Learned estimates of DFT results for materials that may not exist (not calculations):

Pd8La2B (P-1) by ML-r²SCAN => ΔH<sub>f</sub> -0.69 eV per atom
C11H7Br2N5O6 (P-1) by ML-r2SCAN+D4 => ΔH<sub>f</sub> -0.07 eV per atom
YAl<sub>3</sub>N<sub>4</sub> (Cm, monoclinic) by ML-r2SCAN+rVV10 => ΔH<sub>f</sub> -1.45 eV per atom
SrNiRh<sub>2</sub>Sn<sub>4</sub> (R-3m, rhombohedral) by ML-r²SCAN => ΔH<sub>f</sub> -0.46 eV per atom
Tl2HgO2 (P-1) by ML-r2SCAN+rVV10 => ΔH<sub>f</sub> -0.66 eV per atom
InMo<sub>3</sub>N<sub>5</sub> (P4/nmm, tetragonal) by ML-r²SCAN => ΔH<sub>f</sub> -0.31 eV per atom
TaNbVTe<sub>3</sub> (P3m1, trigonal) by ML-r²SCAN => ΔH<sub>f</sub> -0.36 eV per atom
Rb<sub>8</sub>Sm<sub>7</sub>DySe<sub>16</sub> (Cc, monoclinic) by ML-r²SCAN => ΔH<sub>f</sub> -1.98 eV per atom
Ra(BF<sub>4</sub>)<sub>2</sub> (C2/m, monoclinic) by ML-r²SCAN => ΔH<sub>f</sub> -3.50 eV per atom
Sm<sub>3</sub>Dy<sub>9</sub>Al<sub>4</sub>CN<sub>3</sub> (Pm, monoclinic) by ML-r²SCAN => ΔH<sub>f</sub> -0.87 eV per atom
Ga<sub>4</sub>Ag<sub>4</sub>PdPtAu<sub>10</sub> (R3m, rhombohedral) by ML-r²SCAN => ΔH<sub>f</sub> -0.13 eV per atom
La<sub>6</sub>Ga<sub>7</sub>IrPt<sub>8</sub> (Pmmn, orthorhombic) by ML-r²SCAN => ΔH<sub>f</sub> -1.10 eV per atom
LaZr<sub>3</sub>In<sub>3</sub>Ni<sub>3</sub>Ru<sub>4</sub> (R-3m, rhombohedral) by ML-r²SCAN => ΔH<sub>f</sub> -0.42 eV per atom
LiMgPt (F-43m, cubic) by ML-r²SCAN => ΔH<sub>f</sub> -0.60 eV per atom
Zn<sub>2</sub>Sc<sub>2</sub>SnSiO (C2/m, monoclinic) by ML-r²SCAN => ΔH<sub>f</sub> -1.13 eV per atom
V<sub>13</sub>Ag<sub>2</sub> (P-1, triclinic) by ML-r²SCAN => ΔH<sub>f</sub> 0.09 eV per atom
Ca<sub>4</sub>La<sub>2</sub>Zr<sub>3</sub>Ti<sub>3</sub> (P4/nmm, tetragonal) by ML-r²SCAN => ΔH<sub>f</sub> 0.11 eV per atom
Ga2H19C7N5 (Cmc21) by ML-r2SCAN+rVV10 => ΔH<sub>f</sub> -0.15 eV per atom
Co<sub>7</sub>Ge<sub>3</sub> (C2/m, monoclinic) by ML-r²SCAN => ΔH<sub>f</sub> 0.00 eV per atom
Sr<sub>2</sub>AuZn<sub>4</sub>Ga<sub>3</sub> (P-4m2, tetragonal) by ML-r²SCAN => ΔH<sub>f</sub> -0.42 eV per atom
TiInNi6Bi5 (P1) by ML-r²SCAN => ΔH<sub>f</sub> -0.08 eV per atom
Ba<sub>2</sub>Zr<sub>3</sub>Ta<sub>2</sub>In<sub>3</sub>Ir<sub>4</sub> (R-3m, rhombohedral) by ML-r²SCAN => ΔH<sub>f</sub> -0.61 eV per atom
Li<sub>2</sub>PdH<sub>3</sub> (Immm, orthorhombic) by ML-r²SCAN => ΔH<sub>f</sub> -0.37 eV per atom
CuPdO<sub>3</sub> (R3c, rhombohedral) by ML-r2SCAN+U => ΔH<sub>f</sub> -0.61 eV per atom